{"compound": "TlCuScBr6", "space_group": "C2", "method": "ML-r2SCAN+rVV10", "electron effective mass for density of states calculations [m0]": 7}
{"compound": "Ir5V4Sr6O21", "space_group": "R3", "method": "ML-r²SCAN", "electron effective mass for density of states calculations [m0]": 8}
{"compound": "Cu2ThRb2Te4", "space_group": "P3m1", "method": "ML-r2SCAN+rVV10", "electron effective mass for density of states calculations [m0]": 1.0}
{"compound": "Ba2MgUO6", "space_group": "Fm-3m", "method": "ML-r²SCAN", "electron effective mass for density of states calculations [m0]": 41}
{"compound": "MgRbSbTe3", "space_group": "P2_1/m", "method": "ML-r2SCAN+rVV10", "electron effective mass for density of states calculations [m0]": 0.7}
{"compound": "SrCs4Sb2", "space_group": "R-3m", "method": "ML-r2SCAN+rVV10", "electron effective mass for density of states calculations [m0]": 0.23}
{"compound": "Pt2HfS6", "space_group": "P-31m", "method": "ML-r2SCAN+rVV10", "electron effective mass for density of states calculations [m0]": 1.9}
{"compound": "Cs2Rb3AsAu2S6", "space_group": "P-1", "method": "ML-r2SCAN+rVV10", "electron effective mass for density of states calculations [m0]": 1.7}
{"compound": "MgBa12Sb4S7", "space_group": "P2/m", "method": "ML-r²SCAN", "electron effective mass for density of states calculations [m0]": 1.0}
{"compound": "H9C5N4O", "space_group": "P-1", "method": "ML-r2SCAN+rVV10", "electron effective mass for density of states calculations [m0]": 6}
{"compound": "CsZnPuTe3", "space_group": "Cmcm", "method": "ML-r2SCAN+rVV10", "electron effective mass for density of states calculations [m0]": 6}
{"compound": "B10H6Cl6HgN2", "space_group": "P-4b2", "method": "ML-r2SCAN+rVV10", "electron effective mass for density of states calculations [m0]": 1.2}
{"compound": "Sr4OSe3", "space_group": "Pmm2", "method": "ML-r2SCAN+rVV10", "electron effective mass for density of states calculations [m0]": 0.6}
{"compound": "Cs2GeO2Se", "space_group": "C2/m", "method": "ML-r2SCAN+rVV10", "electron effective mass for density of states calculations [m0]": 0.4}
{"compound": "RaCaF4", "space_group": "I41/amd", "method": "ML-r²SCAN", "electron effective mass for density of states calculations [m0]": 0.5}
{"compound": "Ca8Bi2PF5", "space_group": "Pca21", "method": "ML-r2SCAN+rVV10", "electron effective mass for density of states calculations [m0]": 0.9}